# Surrogate-model predictions for materials that may not exist

[ML-r2SCAN+rVV10] CdSn5Sb2Au (space group Immm, orthorhombic): Drude plasma frequency = 5.34 eV